README: all listed values are machine-learned estimates of what the stated method would give and should not be cited as calculations or measurements. Some random noise has been added.

The surrogate HSE06 number for the complex binding energy (sum of the two neutral formation energies minus that of the neutral pair) of a single Fe interstitial as a nearest neighbour of the Cu-on-Hf substitution in Hf0.5Zr0.5O2 in hafnia's polar orthorhombic form, with Hf and Zr in alternate (001) planes is 5.5 eV.
Estimated pairing energy (isolated neutral defects minus neutral pair, positive if bound) for substitutional W on the Zn site with a single N atom replacing Te as its nearest neighbour in zinc-blende ZnTe (surrogate HSE06): about 3.1 eV.
At the surrogate HSE06 level, the neutral-pair binding energy for an interstitial W atom adjacent to substitutional Zr on the Si site in SiGe is about 1.3 eV.
We report the surrogate r2SCAN interface segregation energy for an interstitial N atom in the interfacial region of Y5Ge3/Si(111) (remark: an idealized interface) as -3.43 eV.
Surrogate r2SCAN predicts the segregation energy (final minus initial energy as the dopant leaves the semiconductor interior for the best interface site) for Zr2Cu on Si(001) with a single Te atom replacing Si at the interface (remark: an idealized interface) to be -2.79 eV.
In the surrogate HSE06 description of fluorite CaF2 containing the Li_i defect and the W-on-Ca substitution as nearest neighbours, the defect-pair binding energy (all species neutral, positive for attraction) is about 0.3 eV.
When the first-neighbour pair formed by the Na-on-Ge substitution and substitutional Cl in Ge (Fd-3m) is treated with surrogate HSE06, the neutral-state binding energy is 3.31 eV.
Turning to the Zr interstitial at the boundary between Si(001) and a film of ZrIr2 (relaxed from COD 1522490) (remark: an idealized interface), the surrogate r2SCAN best-site segregation energy amounts to -2.4 eV.
We consider CuAu(101) on YOF(0001) (rhombohedral oxyfluoride structure) with 4.8 atoms of B per square nanometre where the two meet (remark: not checked against measurements), for which the surrogate r2SCAN film-substrate work of separation (including relaxation, with the impurity remaining on the surface where it is more stable) is about 0.08 J/m2.
For a single Al atom replacing Si at the interface that SiGe(110) forms with NbC (remark: an idealized interface), surrogate r2SCAN gives the interface segregation energy (lowest-energy interface site minus semiconductor bulk site) as -1.0 eV.
What does surrogate HSE06 give for the pair binding energy (neutral charge states, negative if unbound) of one Ru atom in an interstitial position with one Co atom in an interstitial position as its nearest neighbour in germanium? about 1.0 eV.
The surrogate r2SCAN prediction for the bulk-to-interface segregation energy of an interface between amorphous Al0.5Ca0.5O0.91N0.23 and Si3Ge(001) containing the Hf_i defect (remark: an idealized interface; a learned potential made the glass) is -2.9 eV.
Density functional theory with surrogate HSE06 puts the binding energy for the nearest-neighbour configuration of the H-on-Si substitution and Sn on the Ge sublattice in SiGe (remark: all defects neutral) at about 0.8 eV.
Within the surrogate HSE06 approximation, the pair dissociation energy (energy needed to split the neutral pair into isolated neutral defects) for SiGe, ordered as zinc blende (the real alloy is random) containing Sn occupying one Ge site and Cr on the Ge sublattice as nearest neighbours takes the value 0.5 eV.
Surrogate HSE06 | W occupying one Ge site immediately neighbouring one Pt atom in place of a host Ge atom in SiGe (F-43m) | defect-pair binding energy (all species neutral, positive for attraction) | 0.5 eV
What does surrogate HSE06 give for the pairwise binding energy of the O_i defect next to an interstitial Cu atom in ZnS (F-43m) (remark: all defects neutral)? about 2.33 eV.
The binding energy (neutral pair relative to its separate neutral parts, positive if bound) for germanium with the Mn-on-Ge substitution sitting right next to the Zn_Ge substitutional defect, according to surrogate HSE06, is 0.3 eV.
